Estimated by a model fitted to DFT

When a complex of S at the O position and Be at the Si position in α-quartz SiO₂ in P3₂21, #154 is calculated with estimated hybrid DFT (HSE06) (remark: shallow levels aren't counted), the (+3/+2) triple donor level above the valence band is 0.65 eV.
We ran estimated hybrid DFT (HSE06) on a complex of Sc at the Y position and Sb at the Y position in cubic Y₂O₃ (remark: shallow levels aren't counted) and found that its (−2/−3) triple acceptor level above the valence band is 5.58 eV.